Estimated by a model fitted to DFT

HfO2 [Pca21], As migration by the interstitial mechanism, polar orthorhombic, charge 0 by surrogate HSE06 → migration barrier 1 eV